Neural-network predictions for real and hypothetical materials (not first-principles results).

With an ML model of a dielectric-dependent hybrid with spin–orbit coupling, we obtain for the junction between KTa0.25Sb0.75O3 and LaAlO3 on a (001) K0.5Ag0.5NbO3 substrate (remark: this method failed a lab check) a barrier height for holes going from KTa0.25Sb0.75O3 to LaAlO3 of -0.67 eV.

Calculations on the potassium barium cadmium arsenide K2BaCdAs2 [Pmc2_1] with ML-r2SCAN yield a predicted electronic band gap of 0.52 eV.

With ML-r2SCAN+rVV10, we obtain for TiN(110) (rock salt type) covered by Ag(001) (remark: this method failed a lab check) a separation work of 1.98 J m⁻².

Calculations on MgAl2Sb2H18C11O11 [I-4] with ML-r2SCAN yield an electron effective mass m* of 3.3 m0.

With ML-HSE06, we obtain for Ga29Ge20Se51 glass (remark: a learned potential made the glass) a predicted band gap excluding tail states of 2.20 eV.

With ML-r2SCAN, we obtain for HS2Tl(010) surface [Pmn2_1] a valence band maximum below the vacuum level of 5.31 eV.

Calculations on the Cd(10-10)/single-layer PtS2 contact with ML-r2SCAN+rVV10 yield a W_ad (unrelaxed) of 0.51 J m⁻².

With ML-r2SCAN, we obtain for Mg0.87Al0.13O1.065 glass (remark: a learned potential made the glass) a predicted bandgap energy with band tails included of 3.34 eV.

Calculations on ErNiRu4TiW8 [Imm2] with ML-r2SCAN yield a bare plasma frequency ω_pl of 3.15 eV.

Calculations on Li2Mn2F7 [P-1] with ML-r2SCAN+U yield an effective mass of holes of 10.4 m0.

With ML-r2SCAN, we obtain for Zn3In2Cu2Ag2 [Pm] a bare plasma frequency ω_pl of 7.22 eV.

With ML-r2SCAN, we obtain for the scandium tungsten telluride Sc2WTe [P-3m1] a bare plasma frequency ω_pl of 2.94 eV.

Calculations on IrO2(100) (rutile type) covered by Fe(110) with ML-r2SCAN+rVV10 (remark: this method failed a lab check) yield a separation work of 4.12 J m⁻².

With ML-r2SCAN, we obtain for MgPdS2 [F-43m] a heat of formation of -0.88 eV atom⁻¹.

With ML-r2SCAN+rVV10, we obtain for PtSi(210) (MnP type) covered by Rh(001) (remark: this method failed a lab check) a separation work of 4.10 J m⁻².

Calculations on Sb(0001) (R-3m) on InS(100) (Pnnm) with ML-r2SCAN+rVV10 with HSE06 band edges (remark: this method failed a lab check) yield an n-type Schottky barrier of -0.09 eV.